These calculated values have been blurred a little, so none is exact.

What does approximate r²SCAN give for the impurity segregation energy (interface minus bulk GaAs) of Sc in place of Al or Ga at the interface of Al0.25Ga0.75As on GaAs(001) (1.56×10¹⁴ per cm²)? about -0.03 eV.
The short answer is that the approximate HSE06 + SOC E_seg relative to the bulk for In_Ge at the a-Ti0.50Ge0.50/Ge contact (plane 1, site 3, 4 Ge neighbours, sample 4) is -0.5 eV.
Approximate r2SCAN+rVV10 puts the work of separation for I4/mcm Mo5Si3(100) on a Fm-3m BaTe(100) substrate (remark: this method failed a lab check: work of separation) at about 1.31 J/m².
The value we adopt for the approximate r2SCAN+rVV10 with HSE06 band edges CBO (Bi2Se3 relative to CaSO4) of a R-3m Bi2Se3(0001)/Cmcm CaSO4(100) stack is -4.60 eV.
Within approximate r²SCAN, the unrelaxed work of separation for largely disordered Os3Tl/amorphous HfO2 (remark: a learned potential made the glass) comes to about 1.4 J/m².
For the interface of In0.25Ga0.75N on GaN(0001), we find the approximate r²SCAN VBO (In0.25Ga0.75N relative to GaN) to be 0.29 eV.
We consider migration of the Ge_Ti–V_Ti pair in hcp Ti (P63/mmc), for which the approximate r²SCAN highest transition-state energy among solute hops is about 0.7 eV.
Result for beryllium diffusing interstitially in garnet Y3Al5O12 (Ia-3d, q=+2), approximate HSE06 level, 3D migration energy barrier Em: about 0.9 eV.
Q: What is the approximate r2SCAN+rVV10 with HSE06 band edges CBO (BaTiO3 relative to NaTmS2) for a P4mm BaTiO3(100)/R-3m NaTmS2(10-14) stack (remark: 4f levels left out)? A: about -1.56 eV.
The entry for Pnma PtSi(101) on a F-43m BP(110) substrate (remark: this method failed a lab check: work of separation) records the approximate r2SCAN+rVV10 work of separation as about 1.9 J/m².
When F on O's site next to La on Al's site in alpha-Al2O3 (R-3c) is treated with approximate HSE06, the binding energy (positive if bound) for neutral defects is 0.66 eV.
The entry for a defect pair of a titanium atom occupying a hafnium lattice site and a boron atom occupying a silicon lattice site in zircon-type HfSiO4 records the approximate HSE06 binding energy (positive if bound) for neutral defects as 0.69 eV.
